Values estimated by a neural network

HfScY2Si4 [P2/m, #10] | ML-r²SCAN | reflectance at 633 nm 50.0 %
Y6SbP3S2 [C2/m, #12] | ML-r²SCAN | reflectance at 633 nm 22.9 %
Au6SiAs [P4/mmm] | ML-r²SCAN | reflectance at 633 nm 63.8 %
Hf6Ti4GaGe2 [P-6] | ML-r²SCAN | reflectance at 633 nm 55.8 %
Zr3Ti8Si6Sn2Ir [R3m, #160] | ML-r²SCAN | reflectance at 633 nm 52.3 %
BaAgGe2In [I-4m2, #119] | ML-r²SCAN | reflectance at 633 nm 50.9 %
Rh8Pt2Zn6Al11Mg6 [P-62m, #189] | ML-r²SCAN | reflectance at 633 nm 61.0 %
GaCu3Al4 [R-3m, #166] | ML-r²SCAN | reflectance at 633 nm 74.6 %